Crystal, Symmetry, Functional, ν_d
Ag4WO2(AsO4)2, P42/nmc, ML-r2SCAN shifted to the HSE06 gap, 22